Surrogate-model predictions

With estimated r2SCAN+rVV10, we obtain for La2O2Te(103) deposited on SnSe(100) (Pnma) a W_sep of 0.6 J/m².

Calculations on cubic CdS(100) deposited on CuFeO2(01-12) with estimated r2SCAN+rVV10 yield a W_sep of 0.77 J/m².